Rough figures, taken from calculations and perturbed at random

approximate hybrid DFT (HSE06) predicts that the (Zr_Al–V_N) defect complex in AlN has a charge-state transition level (0/-1) under the CBM of 1.49 eV.
approximate hybrid DFT (HSE06) predicts that the (C_Si–P_Si) defect complex in beta-Si₃N₄ [P6₃/m, No. 176] has a charge-state transition level (-1/-3) under the CBM of 1.46 eV.